{"compound": "orthorhombic CuTaTe₃", "space_group": "Pnma, No. 62", "method": "ML-r2SCAN meta-GGA", "hydrostatic bulk modulus [GPa]": 31}
{"compound": "tetragonal CuHg₂V₂O₈", "space_group": "I4₁cd, No. 110", "method": "ML-r²SCAN+U and HSE06", "largest longitudinal d [pC/N]": 5}
{"compound": "cubic CuNbZrGa", "space_group": "F-43m, No. 216", "method": "ML-r2SCAN meta-GGA", "size of the spin polarisation at Fermi level [%]": 16}
{"compound": "triclinic Rb₉Fe₁₀Si₄O₂₅", "space_group": "P1, No. 1", "method": "ML-r²SCAN+U", "predicted band gap with spin-orbit coupling [eV]": 1.3}
{"compound": "Sc2CuF12", "space_group": "P-1", "method": "ML-r²SCAN+rVV10", "widest phonon gap [cm-1]": 34}
{"compound": "monoclinic CaAgGaF₆", "space_group": "P2₁, No. 4", "method": "ML-r2SCAN meta-GGA", "isochoric specific heat at 298 K [J/(g K)]": 0.59}
{"compound": "orthorhombic La₂Pd₆GaAs", "space_group": "Pmn2₁, No. 31", "method": "ML-r2SCAN meta-GGA", "reflectance (633 nm) [%]": 52}
{"compound": "Sn2GeTe2F2", "space_group": "P-4m2", "method": "ML-r²SCAN+rVV10", "hydrostatic bulk modulus [GPa]": 42}
{"compound": "orthorhombic V₃Au₃Ag₂", "space_group": "Immm, No. 71", "method": "ML-r2SCAN meta-GGA", "states at Fermi level [per eV per atom]": 0.49}
{"compound": "orthorhombic DyCoHf", "space_group": "Pnma, No. 62", "method": "ML-r2SCAN meta-GGA", "Debye temperature [K]": 219}
{"compound": "tetragonal Sr₂HfO₄", "space_group": "I4/mmm, No. 139", "system": "point defect F_O", "method": "ML-r²SCAN with HSE06 band edges", "remark": "further charges may be stable", "transition level below conduction band (+1/0) [eV]": 0.0}
{"compound": "ZnZrMoO4", "space_group": "C2/c", "method": "ML-r²SCAN+U and HSE06", "refractive index": 2.3}